Learned estimates of DFT results for possibly hypothetical materials (not calculations).

When Ru2Fe3In2Zn2Al2 [No. 51] is calculated with ML-DFT-r2SCAN, the volume-specific absorption cross-section σ_abs/V of a small sphere in H₂O (400–700 nm) is 14.6 μm²/μm³.

When BiNi16Sc3Ca3P6 [No. 25] is calculated with ML-DFT-r2SCAN, the total DOS at the Fermi energy calculated with SOC is 0.549 per eV per atom.

We ran ML-DFT-r2SCAN on MgSiAs2 [Cm] (at 300 K) and found that its 4ph percentage of the scattering rate of heat-carrying modes is 9.0.

When Sr4Te3 [No. 166] is calculated with ML-r2SCAN+rVV10, the interband part of Im ε(ω) at a photon energy of 1.25 eV is 3.12.

We ran ML-r2SCAN+rVV10 with HSE06 band edges on R-3c LaAlO3 (11-20) on Ia-3d Y3Al5O12 (110) and found that its conduction band offset (film relative to the substrate) is -0.54 eV.

We ran ML-DFT-r2SCAN on IrCa8P2 [No. 12] and found that its DOS spin polarization at E_F is 24 %.

When GaInMgS4 [No. 82] is calculated with ML-r2SCAN+rVV10 and r2SCAN, the Froehlich coupling parameter of the electron polaron is 0.80.

We ran ML-DFT-r2SCAN on CuLaO2 [No. 11] (temp. 300 K) and found that its phonon thermal conductivity is 8.2 W/(m·K).